Predictions of a model fitted to DFT for possibly hypothetical materials:

## O5PV4 [C2/m, #12]
ML-r2SCAN+U results
bare conduction-electron plasma energy E_p: 1.31 eV

## MgV2Al [P4/mmm]
ML-DFT-r2SCAN results
bare conduction-electron plasma energy E_p: 2.48 eV